Machine-learning estimates for possibly hypothetical materials (not calculations)

ML-r2SCAN+U run on BrO8TaV2 in P1, triclinic finished: conduction-band effective mass = 1.9 m0
ML-r2SCAN+rVV10 run on C17H19ClN2S in P4 finished: conduction-band effective mass = 6 m0
ML-DFT (r2SCAN) run on Al2As2CaO7 in R32, rhombohedral finished: conduction-band effective mass = 1.5 m0
ML-DFT (r2SCAN) run on TlC4O2F2 in P-1 finished: conduction-band effective mass = 1.8 m0